Crystal  Symmetry  Method  Bulk modulus [GPa]
Mn8Ca7Si17O48  P1  ML-r2SCAN+U  106
Ga4Cu3Ca  P21212  ML-DFT (r2SCAN)  88